# Learned estimates of DFT results for real and hypothetical materials

[ML-r2SCAN+rVV10] Te (#166), isolated Zr impurity: heat of solution from its element = -2.17 eV
[ML-r2SCAN] La2Fe3CuSi4 (#115), (1 1 2) facet: work function = 3.73 eV